A fitted model's guesses for materials that may not exist (not calculations):

Calculations on a two-layer SiTiSe slab with ML-r²SCAN+rVV10 (remark: this method failed a lab check) yield a work of separation W_sep of 0.46 J m-2.
With ML-r²SCAN+rVV10, we obtain for a two-layer MgMoTeO₆ slab (remark: this method failed a lab check) a work of separation W_sep of 0.51 J m-2.
With ML-r²SCAN+rVV10, we obtain for a two-layer ZrTeSe slab (remark: this method failed a lab check) a work of separation W_sep of 0.29 J m-2.
Calculations on a two-layer TaNi₂Te₂ slab with ML-r²SCAN+rVV10 (remark: this method failed a lab check) yield a work of separation W_sep of 0.37 J m-2.
With ML-r²SCAN+rVV10, we obtain for a two-layer ZnPSe₃ slab (remark: this method failed a lab check) a work of separation W_sep of 0.26 J m-2.
With ML-r²SCAN+rVV10, we obtain for a two-layer SeO₂ slab (remark: this method failed a lab check) a work of separation W_sep of 0.34 J m-2.
Calculations on bilayer V2TiS4 with ML-r²SCAN+rVV10 (remark: this method failed a lab check) yield a work of separation W_sep of 0.36 J m-2.
Calculations on a two-layer NbHfTe₄ slab with ML-r²SCAN+rVV10 (remark: this method failed a lab check) yield a work of separation W_sep of 0.36 J m-2.
Calculations on a two-layer NiS₂ slab with ML-r²SCAN+rVV10 (remark: this method failed a lab check) yield a work of separation W_sep of 0.45 J m-2.
With ML-r²SCAN+rVV10, we obtain for a two-layer V₂NiSe₄ slab (remark: this method failed a lab check) a work of separation W_sep of 0.38 J m-2.
With ML-r²SCAN+rVV10, we obtain for a two-layer Mo₆AgTe₆ slab (remark: this method failed a lab check) a work of separation W_sep of 0.35 J m-2.
With ML-r²SCAN+rVV10, we obtain for a two-layer Nb₃WSe₈ slab (remark: this method failed a lab check) a work of separation W_sep of 0.37 J m-2.